Surrogate-model predictions

| compound | method | interfacial work of separation [J m⁻²] |
|---|---|---|
| cubic YSe(100) with a hexagonal MnSb(10-11) overlayer | ML-predicted r2SCAN+rVV10 | 1.38 |